ML estimates for possibly hypothetical materials (not first-principles results).

Formula  Symmetry  Functional  Remark  Result
InAlP (In content 56.25%)/AlSb (substrate: GaSb(001))  -  ML-HSE06+SOC  this method failed a lab check  ΔE_c (AlSb relative to In0.5625Al0.4375P) 0.7 eV
V4RuPt7  Cmm2  ML-r²SCAN  -  B_0 249 GPa
Al(NH3)2I3  C2/m  ML-r2SCAN+rVV10  -  effective mass of a hole (m*_h) 1.3 mₑ
a-Al2O3 with a largely disordered Al3Pb metal gate  -  ML-r²SCAN  a learned potential made the glass; this method failed a lab check  effective work function 3.6 eV